{"formula": "Al2AuTe3I", "sg": "#63", "xc": "ML-r2SCAN+rVV10", "estimated direct gap E_g,dir with spin-orbit coupling included [eV]": 1.47}
{"formula": "ordered Li1.5Na0.5WS4", "sg": "#164", "xc": "ML-r2SCAN+rVV10", "estimated direct gap E_g,dir with spin-orbit coupling included [eV]": 2.30}
{"formula": "Fr5OIBr2", "sg": "Immm", "xc": "ML-HSE", "estimated direct gap E_g,dir with spin-orbit coupling included [eV]": 2.17}
{"formula": "Nb3Pb2NaO10", "sg": "#123", "xc": "ML-HSE", "estimated direct gap E_g,dir with spin-orbit coupling included [eV]": 3.19}
{"formula": "Cs2MnSBr6", "sg": "I4/mmm", "xc": "ML-r2SCAN+rVV10", "estimated direct gap E_g,dir with spin-orbit coupling included [eV]": 0.90}
{"formula": "AlCuTeS", "sg": "#24", "xc": "ML-HSE", "estimated direct gap E_g,dir with spin-orbit coupling included [eV]": 1.72}
{"formula": "AgBaKGeSe4", "sg": "#82", "xc": "ML-HSE", "estimated direct gap E_g,dir with spin-orbit coupling included [eV]": 1.85}
{"formula": "Ac2AsH2At", "sg": "#164", "xc": "ML-HSE", "estimated direct gap E_g,dir with spin-orbit coupling included [eV]": 2.03}
{"formula": "Ca2PoGeO6", "sg": "#84", "xc": "ML-r²SCAN", "estimated direct gap E_g,dir with spin-orbit coupling included [eV]": 2.63}
{"formula": "HfLu2O5", "sg": "#15", "xc": "ML-HSE", "estimated direct gap E_g,dir with spin-orbit coupling included [eV]": 5.90}
{"formula": "ThInNaSe3", "sg": "#63", "xc": "ML-r2SCAN+rVV10", "estimated direct gap E_g,dir with spin-orbit coupling included [eV]": 1.87}
{"formula": "Tl2HfI6", "sg": "R-3", "xc": "ML-r2SCAN+rVV10", "estimated direct gap E_g,dir with spin-orbit coupling included [eV]": 2.30}
{"formula": "Ag4GaInHf2Cs4S11", "sg": "#21", "xc": "ML-HSE", "estimated direct gap E_g,dir with spin-orbit coupling included [eV]": 3.12}
{"formula": "BaGeSe3", "sg": "Cmce", "xc": "ML-r2SCAN+rVV10", "estimated direct gap E_g,dir with spin-orbit coupling included [eV]": 1.18}
{"formula": "BiLaK2Se4", "sg": "#10", "xc": "ML-HSE", "estimated direct gap E_g,dir with spin-orbit coupling included [eV]": 2.02}
{"formula": "YNO8Te2", "sg": "#64", "xc": "ML-HSE", "estimated direct gap E_g,dir with spin-orbit coupling included [eV]": 4.38}
{"formula": "Ag7TlS4", "sg": "#85", "xc": "ML-HSE", "estimated direct gap E_g,dir with spin-orbit coupling included [eV]": 1.50}
{"formula": "WDy14O24", "sg": "#87", "xc": "ML-r²SCAN", "remark": "4f levels left out", "estimated direct gap E_g,dir with spin-orbit coupling included [eV]": 3.37}
{"formula": "TlSn2P3O12", "sg": "#167", "xc": "ML-r²SCAN", "estimated direct gap E_g,dir with spin-orbit coupling included [eV]": 4.12}
{"formula": "K2PbPuSe4", "sg": "P2/m", "xc": "ML-r2SCAN+rVV10", "estimated direct gap E_g,dir with spin-orbit coupling included [eV]": 0.34}
{"formula": "SnZrCa2N4", "sg": "#10", "xc": "ML-r²SCAN", "estimated direct gap E_g,dir with spin-orbit coupling included [eV]": 1.53}
{"formula": "Ra3GeO", "sg": "#62", "xc": "ML-GW (G0W0 from r2SCAN)", "estimated direct gap E_g,dir with spin-orbit coupling included [eV]": 0.68}
{"formula": "SnSc2Se4", "sg": "#227", "xc": "ML-HSE", "estimated direct gap E_g,dir with spin-orbit coupling included [eV]": 1.27}
{"formula": "Mn4SnN6O24", "sg": "#148", "xc": "ML-r²SCAN", "estimated direct gap E_g,dir with spin-orbit coupling included [eV]": 1.60}
{"formula": "MgGeI2O7", "sg": "#4", "xc": "ML-r2SCAN+rVV10", "estimated direct gap E_g,dir with spin-orbit coupling included [eV]": 3.42}
{"formula": "ThNCl", "sg": "#129", "xc": "ML-r²SCAN", "estimated direct gap E_g,dir with spin-orbit coupling included [eV]": 3.05}
{"formula": "AlInMgSe4", "sg": "#82", "xc": "ML-HSE", "estimated direct gap E_g,dir with spin-orbit coupling included [eV]": 2.72}
{"formula": "PtCu2O3", "sg": "#33", "xc": "ML-HSE", "estimated direct gap E_g,dir with spin-orbit coupling included [eV]": 2.17}
{"formula": "AlCuK2F6", "sg": "#139", "xc": "ML-HSE", "estimated direct gap E_g,dir with spin-orbit coupling included [eV]": 3.81}
{"formula": "K5AuP2", "sg": "P63/mmc", "xc": "ML-r2SCAN+rVV10", "estimated direct gap E_g,dir with spin-orbit coupling included [eV]": 0.77}
{"formula": "TaNa7O6", "sg": "#146", "xc": "ML-r²SCAN", "estimated direct gap E_g,dir with spin-orbit coupling included [eV]": 3.28}
{"formula": "Bi2AlNaK2", "sg": "#72", "xc": "ML-HSE", "estimated direct gap E_g,dir with spin-orbit coupling included [eV]": 0.60}